Surrogate-model predictions

When Be on the C sublattice paired with the Ni_i defect at nearest-neighbour distance in diamond is calculated with estimated HSE06, the fixed-charge binding energy for Be_C(-2) + Ni_i(+1) → Be_C–Ni_i(-1) is 3.77 eV.
When a complex of substitutional Zn on the Ti sublattice and the Ti vacancy in antiferrodistortive SrTiO3 is calculated with ML-predicted HSE06, the binding energy for E_F pinned at the host's own trapped hole's level is 0.69 eV.